Estimates, from a fitted model

Columns: ML-estimated average atomic volume [Å³]; ML-estimated thermal conductivity [W/(cm K)]
ScInPd: 19.22 0.157
DyMnSn: 22.5 0.0246
B2Te2MoO10: 12.62 0.0206
P2$_1$/c Cd$_2$H$_5$NiO$_4$P: 10.40 0.0156
P212121 CaLiV3O9: 13.09 0.0223
O$_5$PSc$_2$: 11.79 0.053
Ca$_2$Si$_{0.3}$Ge$_{0.7}$: 28.3 0.0119
Ba$_2$FP$_7$: 23.8 0.0180